compound  space group  system  method  remark  result
tetragonal BaKrF8(001) surface  P-4m2, No. 115  -  ML-r²SCAN  -  ionization potential 8.99 eV
RuSiO4  I41/a  Dy on Ru's site  ML-HSE06  further charges may be stable; 4f levels left out  transition level above valence band (0/-1) 0.55 eV
rhombohedral Fe6Ir  R-3m, No. 166  -  ML-r²SCAN  -  energy of formation -0.09 eV per atom
monoclinic Y5ScO6  C2/m, No. 12  -  ML-r²SCAN  -  plasma frequency 5.27 eV
Y2MgC  Cmcm  (010) surface  ML-r²SCAN  -  surface energy 0.82 J/m²
HfMnGa2Ru2Rh2  P4/mmm  -  ML-r2SCAN, quasi-harmonic to first order  -  mean linear thermal expansion at 300 K by r2SCAN 8.7 10⁻⁶/K
I-43d Y2C3(100) on F-43m GaP(110)  -  -  ML-r2SCAN+rVV10 with HSE06 band edges  this method failed a lab check  electron barrier 1.16 eV
monoclinic BaAlNi9Sn12Pt6(100) surface  Cm, No. 8  -  ML-r²SCAN  -  work function 3.66 eV
hexagonal Y3LuN2  P6_3/mmc, No. 194  -  ML-r2SCAN, quasi-harmonic to first order  -  mean linear thermal expansion at 300 K by r2SCAN 7.9 10⁻⁶/K
RhSi deposited on BAs (001)  -  -  ML-r²SCAN  -  interface energy 1.19 J/m²
hexagonal MnInCu3B3O8  P6_3/m, No. 176  -  ML-r²SCAN  -  static permittivity 8.9
triclinic Cu5ZnO4  P-1, No. 2  -  ML-HSE06  -  predicted band gap 1.62 eV
orthorhombic MgV4O10  Pmm2, No. 25  -  ML-r2SCAN+U  without LO-TO splitting  top optical phonon 1049 cm⁻¹
hexagonal KAlSiIn2  P6_3mc, No. 186  -  ML-HSE06  -  predicted band gap 0.06 eV
trigonal CaAu6Si2  P-3m1, No. 164  -  ML-r²SCAN  -  shear modulus 19.8 GPa
Mg8NiO9  P213  -  ML-r2SCAN+U  -  predicted band gap 4.08 eV
triclinic La3NiSiS7  P1, No. 1  -  ML-r²SCAN  -  electronic permittivity by r2SCAN 6.78
triclinic BiYGaAlO6  P-1, No. 2  -  ML-HSE06  -  static permittivity 29.9
hexagonal Ba5Y2Al2ZrO13(0001) surface  P6_3/mmc, No. 194  -  an ML model of the study of adsorption in HSE06 (starting from r2SCAN's structures)  -  adsorption energy of H by HSE06 0.09 eV
triclinic Ca2Ta3O8  P-1, No. 2  V_Ta^0, under tantalum-rich conditions  ML-r2SCAN+U  -  defect formation energy 1.25 eV
CoPdF6  P63  -  ML-r2SCAN+U  -  predicted band gap 1.30 eV
melt-quenched amorphous SnO2-In2O3-Ga2O3 (molar ratio 57.1:29.3:13.6)  -  -  ML-r²SCAN  a learned potential made the glass  static dielectric constant 14.9
tetragonal NdMnAsO(100) surface  P4/nmm, No. 129  from the bulk band edges  ML-r²SCAN  4f levels left out  ionization potential 3.71 eV
monoclinic germania (GeO2)  P2_1/c, No. 14  O_i  ML-HSE06  further charges may be stable  transition level above valence band (+1/0) 1.11 eV
triclinic Ba8H10CoN4O6S2  P-1, No. 2  -  ML-r2SCAN+rVV10  without LO-TO splitting  top optical phonon 3580 cm⁻¹
melt-quenched amorphous Lu2O3–In2O3–Ga2O3 (43 mol% Lu2O3, 35 mol% In2O3, 22 mol% Ga2O3)  -  -  ML-r²SCAN  a learned potential made the glass  static dielectric constant 15.1
orthorhombic Li3Ni4Ge2  Ibam, No. 72  -  ML-r2SCAN, quasi-harmonic to first order  -  mean linear thermal expansion at 300 K by r2SCAN 18.2 10⁻⁶/K
rhombohedral W5AuBi  R3m, No. 160  Au interstitial migration, path: the easiest  ML-r2SCAN on a learned potential's paths  -  migration barrier 0.48 eV
tetragonal Ti2MnGa5  P4/mmm, No. 123  -  ML-PBEsol  -  predicted band gap 0.00 eV
LaScxIn1−xO3 (x = 0.25)/PbSnO3 (substrate: Sr0.5Pb0.5Hf0.75Ti0.25O3(001))  -  -  an ML model of a dielectric-dependent hybrid + SOC  this method failed a lab check  hole barrier from the first layer into the second -0.41 eV
orthorhombic Co5Ga3Ge2  Cmcm, No. 63  -  ML-r2SCAN, quasi-harmonic to first order  -  mean linear thermal expansion at 300 K by r2SCAN 13.0 10⁻⁶/K
triclinic Cu3(RuO3)2Cl2  P-1, No. 2  -  ML-r²SCAN  -  hole mass 3.5 m_e